Compound	Symmetry	Case	Theory	Remark	Result
Ba2BeSbN	P21/m	-	ML-r2SCAN+rVV10	-	electron effective mass 0.62 m_e
ScVB4	No. 191	(0001) surface plane	ML-RPBE	-	adsorption energy of H by RPBE -1.07 eV
1L WS2/Ag(110) interface	-	-	ML-r2SCAN+rVV10	-	unrelaxed work of separation 0.70 J/m²
amorphous Zn63Al37 oxide	-	-	ML-r²SCAN	a learned potential made the glass	static dielectric constant 10.5
Zr2Al11VZnRh	No. 11	-	ML-r²SCAN	-	plasma frequency 2.80 eV
ZnGaRhO4	Fmmm	-	ML-r²SCAN	-	static dielectric constant 10.9
CsAsSe2	Pbca	N on Se's site	ML-r2SCAN+rVV10 with HSE06 band edges	further charges may be stable	transition level above valence band (0/-1) 0.73 eV
La2Sn2O5	No. 115	-	ML-r²SCAN	-	mean lattice thermal conductivity with one isotope of each element at 300 K by the Boltzmann equation in r2SCAN 3.4 W/(m K)